ML-r2SCAN+rVV10 predicts that amorphous Ta₀.₆₈Ba₀.₂₄Ge₀.₀₈O₀.₆₆N₀.₉₆ (remark: a learned potential made the glass) has a volumetric mass density of 7.73 g/cm3.

ML-r2SCAN+rVV10 gives amorphous Te₃₇Se₃₃Ge₁₉Sn₁₁ (remark: a learned potential made the glass) a volumetric mass density of 5.14 g/cm3.

ML-r2SCAN+rVV10 gives amorphous Sb40Ge29In4Se27 (remark: a learned potential made the glass) a volumetric mass density of 5.55 g/cm3.

ML-r2SCAN+rVV10 predicts that amorphous Al53Pb47 oxide (remark: a learned potential made the glass) has a volumetric mass density of 6.07 g/cm3.

ML-r2SCAN+rVV10 gives amorphous Hf95Zr5 oxynitride with 47% N (remark: a learned potential made the glass) a volumetric mass density of 9.90 g/cm3.

ML-DFT-r2SCAN gives amorphous Mo₆₉Si₃₁ (remark: a learned potential made the glass) a volumetric mass density of 8.33 g/cm3.

ML-r2SCAN+rVV10 gives amorphous Si₅₄Ge₂₄As₂₂ (remark: a learned potential made the glass) a volumetric mass density of 4.14 g/cm3.

ML-r2SCAN+rVV10 predicts that amorphous SiO₂/Al₂O₃-doped In₂O₃ (16.5 mol% SiO₂ and 8.3 mol% Al₂O₃) (remark: a learned potential made the glass) has a volumetric mass density of 6.23 g/cm3.

ML-r2SCAN+rVV10 predicts that amorphous Si₀.₈₄Ca₀.₁₆O₁.₂₇N₀.₃₈ (remark: a learned potential made the glass) has a volumetric mass density of 2.60 g/cm3.

ML-DFT-r2SCAN gives amorphous Co₅₆Cu₃₁W₁₃ (remark: a learned potential made the glass) a volumetric mass density of 10.83 g/cm3.

ML-r2SCAN+rVV10 gives amorphous Zn34Ga30W26In10 oxide (remark: a learned potential made the glass) a volumetric mass density of 5.86 g/cm3.

ML-r2SCAN+rVV10 gives amorphous P₂O₅-ZrO₂-TiO₂ (33.3 mol% P₂O₅ and 20 mol% TiO₂, balance ZrO₂) (remark: a learned potential made the glass) a volumetric mass density of 3.57 g/cm3.

ML-r2SCAN+rVV10 predicts that amorphous Si₀.₇₈Y₀.₂₂O₀.₇₇N₀.₇₄ (remark: a learned potential made the glass) has a volumetric mass density of 3.40 g/cm3.

ML-r2SCAN+rVV10 predicts that amorphous Se₈₃Sb₁₁Ge₆ (remark: a learned potential made the glass) has a volumetric mass density of 4.50 g/cm3.

ML-r2SCAN+rVV10 gives amorphous TiO₂-HfO₂ (30 mol% HfO₂, balance TiO₂) (remark: a learned potential made the glass) a volumetric mass density of 5.72 g/cm3.

ML-r2SCAN+rVV10 predicts that amorphous Sb₄₈Ge₂₂In₂₀Te₁₀ (remark: a learned potential made the glass) has a volumetric mass density of 6.10 g/cm3.

ML-r2SCAN+rVV10 predicts that amorphous Ge84Hf16 oxide (remark: a learned potential made the glass) has a volumetric mass density of 4.47 g/cm3.

ML-r2SCAN+rVV10 predicts that amorphous ZrO₂-SnO₂ (40 mol% SnO₂, balance ZrO₂) (remark: a learned potential made the glass) has a volumetric mass density of 5.89 g/cm3.

ML-r2SCAN+rVV10 predicts that amorphous ZrO₂/Al₂O₃/Lu₂O₃-doped HfO₂ (18.1 mol% ZrO₂, 3.2 mol% Al₂O₃ and 3.2 mol% Lu₂O₃) (remark: a learned potential made the glass) has a volumetric mass density of 8.52 g/cm3.

ML-r2SCAN+rVV10 predicts that amorphous S₅₀Ge₂₄Se₂₀As₆ (remark: a learned potential made the glass) has a volumetric mass density of 3.07 g/cm3.

ML-r2SCAN+rVV10 predicts that amorphous Al₂O₃-SiO₂-B₂O₃-CaO (32.1 mol% SiO₂, 15.3 mol% CaO and 9.9 mol% B₂O₃, balance Al₂O₃) (remark: a learned potential made the glass) has a volumetric mass density of 2.74 g/cm3.

ML-DFT-r2SCAN gives amorphous Co₈₅Si₉Ta₆ (remark: a learned potential made the glass) a volumetric mass density of 9.34 g/cm3.

ML-r2SCAN+rVV10 predicts that amorphous ZnO-SnO₂-Al₂O₃-In₂O₃ (31.8 mol% SnO₂, 15.3 mol% Al₂O₃ and 12.1 mol% In₂O₃, balance ZnO) (remark: a learned potential made the glass) has a volumetric mass density of 5.66 g/cm3.

ML-r2SCAN+rVV10 predicts that amorphous La₂O₃-Nb₂O₅-TiO₂ (29.1 mol% TiO₂ and 27.4 mol% Nb₂O₅, balance La₂O₃) (remark: a learned potential made the glass) has a volumetric mass density of 5.47 g/cm3.